Calculated results with some random noise added

We ran approximate HSE06 on a missing Zn atom beside P on the Te site in zinc-blende ZnTe (remark: P_Te–v_Zn can rearrange into a lower defect) and found that its binding energy of the neutral pair is 0.61 eV. When a complex of aluminum on the germanium site and a fluorine atom occupying an oxygen site in rutile GeO2 [P42/mnm] is calculated with approximate HSE06, the binding energy (positive if they attract) (between neutral defects) is 4.08 eV. When a complex of F on the O site and La at a Hf site in HfZrO4 [Pc] (an ordered alloy) is calculated with approximate HSE06, the stabilization energy of the pair in F_O(+1) + La_Hf(-1) → F_O–La_Hf(0) is 0.33 eV. When the Li_Al-Si_Al pair in wurtzite AlN is calculated with approximate HSE06, the CBM-referenced depth of ε(+1/0) is 5.16 eV. When interstitially diffusing Zn [+2] in bixbyite Y2O3 is calculated with approximate r2SCAN, the migration barrier (in all three dimensions) is 0.75 eV. When a complex of B replacing a Si atom and Si on the N site in beta-Si3N4 [P63/m] is calculated with approximate HSE06 (remark: B_Si–Si_N can rearrange into a lower defect), the +2/+1 ionization level above the VBM is 1.59 eV. We ran approximate HSE06 on the Ca_Ga-Li_i pair in wurtzite GaN and found that its pair binding energy (Ca_Ga(-1) + Li_i(+1) → Ca_Ga–Li_i(0)) is 0.57 eV. When the nearest-neighbour configuration of Sr at a site normally held by Hf and a single C atom replacing O in o-HfO2 [Pca21] is calculated with approximate HSE06, the binding energy of the 0 complex is 1.56 eV. We ran approximate HSE06 on a nearest-neighbor pair of a vacancy on the Zn site and an In_Zn substitution in wurtzite ZnO and found that its binding energy (positive if they attract) (Fermi level at the conduction band's bottom) is 0.9 eV. We ran approximate r2SCAN on Ni atom at an interstitial site, q = 0 in Cu2O [Pn-3m] (cuprite) (remark: At the highest saddle the closed shell isn't the lowest electronic state) and found that its kinetic barrier to long-range diffusion (in all three dimensions) is 0.55 eV. When the V_B defect next to C occupying one B site in c-BN is calculated with approximate HSE06, the binding energy (positive if they attract) (C_B(+1) + v_B(-1) → C_B–v_B(0)) is 1.3 eV. When the Ga vacancy immediately neighbouring substitutional Al on the Ga site in monoclinic Ga2O3 is calculated with approximate HSE06 (remark: the host may rearrange around Al_Ga–v_Ga(-2); Al_Ga–v_Ga can rearrange into a lower defect; the host may rearrange around v_Ga(-2); v_Ga can rearrange into a lower defect), the charge-conserving binding energy for Al_Ga(0) + v_Ga(-2) → Al_Ga–v_Ga(-2) is -0.25 eV. When one Sb atom in place of a host Si atom as a nearest neighbour of the As-on-Si substitution in zinc-blende SiGe [F-43m] (an ordered alloy) is calculated with approximate HSE06, the transition level above valence band (+2/+1) is 1.36 eV. We ran approximate HSE06 on yttrium replacing an aluminum atom next to zinc at an aluminum site in sapphire (Al2O3) and found that its ε(0/-1) − E_V is 1.44 eV. When interstitial O in hexagonal La2O3 is calculated with approximate HSE06 (remark: the host may rearrange around O_i(+2)), the transition level for +2/0 relative to the VBM is 0.95 eV. When the N interstitial adjacent to S at a site normally held by Si in silicon is calculated with approximate HSE06 (remark: at or just beyond a band edge in HSE06), the ε(0/-1) referenced to the valence band edge is 1.12 eV.